Learned estimates of DFT results for known or invented materials:

formula & symmetry & system & method & result \\
\hline
SnAg5CdEr & P-31m & - & ML-r²SCAN+rVV10 & N(EF) 0.295 per eV per atom \\
Zn2RuSr3 & P4/mmm & - & ML-r2SCAN & ε2^inter(0.5 eV) 62 \\
In3PtPdSc3 & P-6 & - & ML-r2SCAN & minimum principal-axis bare plasma energy ħω_p,min 3.14 eV \\
SnPbI4 & C2/m & - & ML-r²SCAN+rVV10 & V/N 41.9 Å³ per atom \\
Al6PtLu17O36 & P1 & - & ML-r²SCAN and HSE06 & linear birefringence 0.043 \\
LaRh3B4O12 & P-421c & at 300 K & ML-r2SCAN & 100 × κC/(κP + κC) 6.3 \\
Bi2Pb2Pd5MnSe4 & C2 & - & ML-PBEsol & Fermi-level spin polarization magnitude 1.7 % \\
Ga2AuV & P4/mmm & - & ML-r2SCAN & plasma frequency along the direction where it is highest 4.09 eV \\
TiNb6Ag14Os2W & P-3m1 & - & ML-r2SCAN & largest magnetic moment from the spin density integrated over an atomic sphere 0.59 μB \\
Au15Al4Mg17Y & C2/m & - & ML-r2SCAN & avg. Im ε_inter for λ from 800 to 2500 nm 61.4 \\
NbPF8 & P312 & - & ML-r²SCAN+rVV10 shifted to the HSE06 gap & Abbe number 33.3 \\
FeCrBaP2 & I-4m2 & - & ML-r2SCAN & degree of spin polarisation at the Fermi energy 49 % \\